Neural-network predictions (not simulated directly)

We ran ML-r²SCAN on Sc16Mn2Zn3Ir18W (R3) and found that its E(lowest non-FM order) − E(FM) is -3 meV per magnetic atom.
When Y2MgZr2CuF18 (P2/m) is calculated with ML-r²SCAN, the E(lowest non-FM order) − E(FM) is -1 meV per magnetic atom.